monoclinic ZrS3(001)/monoclinic YTaO4(001) heterostructure by ML-r²SCAN+rVV10 with HSE06 band edges => valence offset (film less substrate) 1.71 eV
cubic CaTe(100)/orthorhombic Pb2OClF(010) heterostructure by ML-r²SCAN+rVV10 with HSE06 band edges => valence offset (film less substrate) 2.37 eV
I-42d AgInTe2(001) on R-3c NaNO3(10-14) by ML-r²SCAN+rVV10 with HSE06 band edges => valence offset (film less substrate) 2.90 eV
antifluorite K2Te(111)/orthorhombic KO(010) heterostructure, fit 3 by ML-r²SCAN+rVV10 with HSE06 band edges => valence offset (film less substrate) 0.38 eV